Learned estimates of DFT results for possibly hypothetical materials (not simulated directly):

* non-crystalline AlBBaOxNy (Al:B:Ba = 54:27:19, O:N = 70:30): ML-r2SCAN (remark: a learned potential made the glass) static dielectric constant 9
* amorphous Sn86Ti14 oxide: ML-r2SCAN (remark: a learned potential made the glass) static dielectric constant 16
* amorphous Si86Sr14 oxynitride with 10% N: ML-r2SCAN (remark: a learned potential made the glass) static dielectric constant 5.8
* a-Y0.55Al0.38C0.07 (ρ = 2.861 g/cm³): ML-r2SCAN (remark: a learned potential made the glass) static dielectric constant 17
* amorphous Al58La42 oxide: ML-r2SCAN (remark: a learned potential made the glass) static dielectric constant 16
* non-crystalline Si0.81Al0.16Na0.03O1.875: ML-r2SCAN (remark: a learned potential made the glass) static dielectric constant 4.3
* amorphous Sn22Sb37Te41: ML-r2SCAN (remark: a learned potential made the glass) static dielectric constant 42
* non-crystalline P0.87Nb0.13O2.5: ML-r2SCAN (remark: a learned potential made the glass) static dielectric constant 7.3
* amorphous Si47As3Te50: ML-r2SCAN (remark: a learned potential made the glass) static dielectric constant 12
* amorphous Ti57La43 oxide: ML-r2SCAN (remark: a learned potential made the glass) static dielectric constant 26
* amorphous Ge27Si16Se57: ML-r2SCAN (remark: a learned potential made the glass) static dielectric constant 12
* non-crystalline ZrSiHfOxNy (Zr:Si:Hf = 69:19:12, O:N = 85:15): ML-r2SCAN (remark: a learned potential made the glass) static dielectric constant 20
* non-crystalline Ge0.54As0.28S0.18: ML-r2SCAN (remark: a learned potential made the glass) static dielectric constant 22
* amorphous Ta45Hf39Zr16 oxide: ML-r2SCAN (remark: a learned potential made the glass) static dielectric constant 19
* non-crystalline In0.13Te0.24Se0.42S0.21: ML-r2SCAN (remark: a learned potential made the glass) static dielectric constant 20
* non-crystalline SiAlOxNy (Si:Al = 83:17, O:N = 62:38): ML-r2SCAN (remark: a learned potential made the glass) static dielectric constant 6.2
* amorphous Ge33S32Te35: ML-r2SCAN (remark: a learned potential made the glass) static dielectric constant 15
* non-crystalline La0.63Sc0.17Al0.11Hf0.09O1.545: ML-r2SCAN (remark: a learned potential made the glass) static dielectric constant 23
* non-crystalline Zr0.41Zn0.29In0.22Sn0.08O1.6: ML-r2SCAN (remark: a learned potential made the glass) static dielectric constant 19
* amorphous Si73Ir23Te4 oxide: ML-r2SCAN (remark: a learned potential made the glass) static dielectric constant 5.3
* non-crystalline PSiOxNy (P:Si = 74:26, O:N = 75:25): ML-r2SCAN (remark: a learned potential made the glass) static dielectric constant 5.1
* non-crystalline SiBOxNy (Si:B = 97:3, O:N = 30:70): ML-r2SCAN (remark: a learned potential made the glass) static dielectric constant 7.2
* non-crystalline SiBCaAlOxNy (Si:B:Ca:Al = 74:15:6:5, O:N = 45:55): ML-r2SCAN (remark: a learned potential made the glass) static dielectric constant 6.9
* non-crystalline Si0.74Al0.13Mg0.13O1.805: ML-r2SCAN (remark: a learned potential made the glass) static dielectric constant 4.9